Machine-learned estimates follow: all values approximate what the named method would give, and none is a calculation or measurement. Some random noise has been added.

In this work, the relaxed work of adhesion for Pd(111) bonded to ZrO2(110) (polar orthorhombic hafnia structure) with B at 0.09 monolayer coverage in between (remark: not checked against measurements) at the estimated r2SCAN level is 1.39 J/m2.
In the case of the interface between RuAl(110) and Y-ended YB2(11-21) (aluminium diboride structure) containing Zr at an areal density of 12.5 nm^-2 (remark: this method has passed no lab check, and failed one on pairs that react), the separation energy per unit area (after relaxation, impurity kept on the side that minimizes the energy) from estimated r2SCAN+rVV10 is about 2.6 J/m².
Estimated r2SCAN+rVV10 | the Rh(111)/O-ended PdCoO2(0001) (delafossite structure) stack with 1.3e15 B atoms per square centimetre between the layers (remark: this method has passed no lab check, and failed one on pairs that react) | work of separation (relaxed, with the impurity staying on whichever surface gives the lower energy) | 4.3 J/m²
Going by estimated HSE06, the defect binding energy (pair and separate parts all uncharged, positive means bound) for P occupying one O site as a nearest neighbour of one S atom in an interstitial position in bixbyite In2O3 should be 1.7 eV.
System: interstitial B at the interface of Si(001) with an overlayer of Bi (remark: an idealized interface); functional: estimated r2SCAN; interface segregation energy (referenced to the dopant inside the semiconductor, negative if the best interface site attracts it): -2.48 eV.
